Li₃O (R-3c) by ML-DFT-r2SCAN => phonon free energy Fph(50 K) 68 meV/atom